| compound | theory | remark | energy of formation [eV atom⁻¹] |
|---|---|---|---|
| amorphous Co29Ca24Ta21Ni26 | ML-r2SCAN | a learned potential made the glass | 0.1 |
| amorphous In50Zn30Sn11Co9 oxide | ML-r2SCAN+rVV10 | a learned potential made the glass | -1.7 |